Estimates, from a fitted model

Columns: ML-estimated elastic constant C11 [GPa]; ML-estimated mean atomic volume [Å³]; ML-estimated melting point [kelvin]; ML-estimated shear modulus G [GPa]; ML-estimated formation enthalpy [eV/atom]
Ta0.8W0.2, 310, 17.56, 3016, 82, -0.04
cubic CrLaNi (Fm-3m), 100, 19.35, 1096, 20.4, -0.11
CSe, 10, 25.8, 312, 3.92, 0.64
P7Re3, 360, 14.59, 1933, 144, -0.47
cubic Ag0.96Ni0.04 (Fm-3m), 130, 16.84, 1155, 31.3, 0.03
BaC2CuO6, 110, 12.92, 1166, 22.5, -1.91
V0.95Sn0.05O1.01, 310, 9.81, 2297, 91, -2.24
Zn2CdO3, 180, 13.13, 1797, 34.4, -1.61
Bi3Cl9IRb, 27, 30.4, 636, 8.3, -1.15
NbTaV, 260, 16.82, 2278, 48.9, -0.06
KCaF3, 110, 16.75, 1409, 28.1, -3.74
Ca2Cl6H2SSm2, 74, 22.3, 1053, 20.9, -2.24
Na0.8Li0.2GdF4, 110, 13.06, 1177, 31.1, -3.98
Cu3O, 170, 12.55, 1303, 35.9, -0.35
CoRh3, 350, 13.24, 1823, 124, 0.01
Rb2Ta3, 70, 33.9, 1284, 12.1, 0.24